Output of a DFT surrogate for possibly hypothetical materials (not simulated directly)

[ML-HSE06 with spin–orbit coupling] Al0.0625Ga0.9375As0.1875Sb0.8125/GaP0.0625As0.9375 on a (001) GaAs0.5Sb0.5 substrate (remark: this method failed a lab check): VBO (Al0.0625Ga0.9375As0.1875Sb0.8125 − GaAs0.9375P0.0625) = 0.50 eV
[ML-HSE06 with spin–orbit coupling] In0.0625Al0.9375As0.6875P0.3125/ZnSe0.9375S0.0625 on a (001) Sn substrate (remark: this method failed a lab check): VBO (In0.0625Al0.9375As0.6875P0.3125 − ZnS0.0625Se0.9375) = 0.34 eV
[ML-HSE06 with spin–orbit coupling] Al0.125Ga0.875As0.5625Sb0.4375/GaAs0.3125Sb0.6875 on GaP(110) (remark: this method failed a lab check): VBO (Al0.125Ga0.875As0.5625Sb0.4375 − GaAs0.3125Sb0.6875) = -0.33 eV
[ML-HSE06 with spin–orbit coupling] Ge0.84375Si0.15625/Ge on a (001) Zn0.6875Cd0.3125Se substrate (remark: this method failed a lab check): VBO (Si0.15625Ge0.84375 − Ge) = -0.08 eV
[ML-HSE06 with spin–orbit coupling] In0.1875Al0.0625Ga0.75As/Hg0.3125Zn0.6875S0.125Se0.875 on a (001) In0.375Al0.625As substrate (remark: this method failed a lab check): VBO (In0.1875Al0.0625Ga0.75As − Hg0.3125Zn0.6875S0.125Se0.875) = 0.62 eV
[ML-HSE06 with spin–orbit coupling] In0.8125Al0.1875As0.1875P0.8125/AlSb on InP(001) (remark: this method failed a lab check): VBO (In0.8125Al0.1875As0.1875P0.8125 − AlSb) = -0.89 eV
[ML-HSE06 with spin–orbit coupling] Al0.9375Ga0.0625As0.8125P0.1875/In0.8125Al0.1875As on a (001) GaAs substrate (remark: this method failed a lab check): VBO (Al0.9375Ga0.0625As0.8125P0.1875 − Al0.1875In0.8125As) = -0.75 eV
[ML-HSE06 with spin–orbit coupling] Ga0.4375Al0.5625Sb/In0.0625Al0.875Ga0.0625Sb on a (110) InAs substrate (remark: this method failed a lab check): VBO (Al0.5625Ga0.4375Sb − In0.0625Al0.875Ga0.0625Sb) = 0.10 eV